Surrogate-model predictions

Compound & Case & Theory & Pairing energy for E$_F$ at the CBM (positive if bound) [eV] \\
\hline
m-HfO$_2$ & Se at the O position neighboring F at the O position (Se$_{O}$–F$_{O}$) & surrogate HSE06 & 0.86 \\